# A fitted model's guesses for real and hypothetical materials

With ML-r2SCAN+rVV10 and r2SCAN, we obtain for Ag2Ga2Te3O [C2] a largest shear thickness coupling k2 of 3 %.